Machine-learning estimates, not calculations

With surrogate HSE06, we obtain for the 1NN complex of La occupying one B site with Zr substituting for B in bulk hexagonal BN (remark: shallow levels aren't counted) a transition level above valence band (0/-1) of 4.31 eV.

Calculations on the As_Al-Mn_Al complex in α-Al2O3 (R-3c) with estimated HSE06 (remark: shallow levels aren't counted) yield a ε(-1/-3) above the valence band maximum of 6.35 eV.

Calculations on the Ga_Hf-Sc_Si pair in hafnon, HfSiO4 with ML-HSE06 (remark: shallow levels aren't counted) yield a E(0/-1) − E_VBM of 1.03 eV.

With ML-HSE06, we obtain for one Ga atom in an interstitial position with an interstitial Be atom as its nearest neighbour in beta-Ga2O3 (C2/m) (remark: shallow levels aren't counted) a transition level for +5/+3 relative to the VBM of 2.87 eV.

Calculations on substitutional Nb on the Hf site and the Re_Hf substitutional defect side by side in monoclinic HfO2 (P21/c) with ML-HSE06 (remark: shallow levels aren't counted) yield a transition level above valence band (-2/-3) of 5.32 eV.

With estimated HSE06, we obtain for N on Ge's site next to interstitial Ni in germanium (remark: shallow levels aren't counted) a +1/-1 thermodynamic level (from VBM) of 0.15 eV.

Calculations on a complex of Na at a Ge site and Sb replacing a Ge atom in rutile GeO2 with surrogate HSE06 (remark: shallow levels aren't counted) yield a (0/-1) level measured from the valence band maximum of 1.09 eV.

Calculations on the nearest-neighbour pair of an extra N atom between lattice sites and one Li atom in an interstitial position in α-quartz SiO2 with estimated HSE06 (remark: shallow levels aren't counted) yield a +3/+2 level relative to the VBM of 0.2 eV.

With estimated HSE06, we obtain for Ag on Zn's site next to Al on Ga's site in InGaZnO4 (P2/m) (an ordered alloy) (remark: shallow levels aren't counted) an energy of the +1/0 transition above the valence band top of 0.28 eV.

With surrogate HSE06, we obtain for selenium substituting for carbon paired with a tellurium atom occupying a silicon site in 3C-SiC (remark: shallow levels aren't counted) a +2/+1 level, VBM-referenced of 2.14 eV.

With ML-predicted HSE06, we obtain for the Co interstitial next to the W-on-In substitution in bixbyite In2O3 (remark: shallow levels aren't counted) a position of the +3/+2 level above the VBM of 2.29 eV.

Calculations on a nearest-neighbor pair of interstitial Cr and Ti in place of one Hf atom in HfZrO4 (Pc) (an ordered alloy) with estimated HSE06 (remark: shallow levels aren't counted) yield a ε(+4/+3) referenced to the valence band edge of 1.44 eV.

With surrogate HSE06, we obtain for substitutional Cu on the Ga site as a nearest neighbour of La on the Ga sublattice in 3C-GaP (remark: shallow levels aren't counted) a thermodynamic charge transition level (-1/-2) from the valence band of 0.83 eV.

Calculations on the B_Mg-Se_O complex in rock-salt MgO with ML-predicted HSE06 (remark: shallow levels aren't counted) yield a (+1/0) level measured from the valence band maximum of 5.71 eV.

Calculations on the nearest-neighbour pair of the N-on-Si substitution and Ti occupying one Si site in silicon with ML-HSE06 (remark: shallow levels aren't counted) yield an energy of the 0/-1 transition above the valence band top of 0.7 eV.

With surrogate HSE06, we obtain for Ni on Ga's site next to P on N's site in wurtzite GaN (P63mc) (remark: shallow levels aren't counted) a ε(0/-1) above the valence band maximum of 1.39 eV.